Approximate values from a learned model for known or invented materials (not calculations)

With ML-DFT (r2SCAN), we obtain for Ca2Lu2S5 (space group P-3m1) a cohesion energy of 5.4 eV per atom.
With ML-DFT (r2SCAN), we obtain for Co2InPr (space group Pmma, orthorhombic) a density of 8.0 g/cm^3.
Calculations on Fe2Pd2Ru (space group P4/mbm, tetragonal) with ML-DFT (r2SCAN) yield an unscreened Drude plasma energy of 4.0 eV.
With ML-DFT (r2SCAN), we obtain for Be4N2O (space group R3m, rhombohedral) a total intensity of the IR-active modes of 7209 km/mol.
With ML-r2SCAN+rVV10 shifted to the HSE06 gap, we obtain for Ca3Cl3N (space group Pm-3m, cubic) a refractive index at a wavelength of 589 nm of 1.9.
Calculations on CrGe2La6S14 (space group P1, triclinic) with ML-r2SCAN+rVV10 shifted to the HSE06 gap yield an estimated onset energy in excess of the band gap E_g of 0.15 eV.
With ML-DFT (r2SCAN), we obtain for Co3Mg4W (space group P4/mmm, tetragonal) a single-crystal elastic constant C33 of 107 GPa.
With ML-DFT (r2SCAN), we obtain for In7Pt6Sc3Zr2 (space group P4/mmm, tetragonal) an absorption cross section per unit volume of a small sphere in water from 700 to 1350 nm of 4.9 μm²/μm³.
Calculations on YB4 (001)/Cu (111), fit 3 with ML-r2SCAN+rVV10 yield a work function of the film minus that of the substrate of -0.5 eV.
With ML-DFT (r2SCAN), we obtain for GaMg4Pt5 (space group P4/mmm, tetragonal) a SOC-corrected formation energy of -0.8 eV per atom.
Calculations on Ir2LaPSn (space group P4/nmm, tetragonal) with ML-DFT (r2SCAN) yield a 450 nm reflectance of 44 %.
Calculations on Ba2Na5Ca3Ga15P20 (space group P2221) with ML-r2SCAN+rVV10 yield a DOS-weighted average phonon frequency ω_av of 212 cm-1.
Calculations on Mn3ZnGe2 (space group Ibam) with ML-DFT (r2SCAN) yield a single-crystal elastic constant C11 of 132 GPa.
With ML-DFT (r2SCAN), we obtain for B4O12Sc3Sr (space group R32, rhombohedral) a vibrational free energy F_vib at T = 200 K of 83 meV/atom.
Calculations on Cr6SiSn (space group R-3) with ML-DFT (r2SCAN) yield a Fermi-level density of states g(E_F) in the presence of SOC of 0.44 per eV per atom.
Calculations on Ga2O6PRh (space group C2/c, monoclinic) with ML-r2SCAN+U yield a vibrational free energy F_vib at T = 1000 K of -169 meV/atom.